Values estimated by a neural network (not calculations):

RbO_x-inserted amorphous SiO2/HfO2 at a cation dose of 10.9×10¹⁴ cm⁻²
functional: ML-r2SCAN meta-GGA
remark: a learned potential made the glass; this method failed a lab check; the HfO2 is largely crystalline
threshold shift: -2.192 V

amorphous SiO2/HfO2 with an oxide layer of 75% Be and 25% Mo
functional: ML-r2SCAN meta-GGA
remark: a learned potential made the glass; this method failed a lab check; the HfO2 is largely crystalline
threshold shift: 0.077 V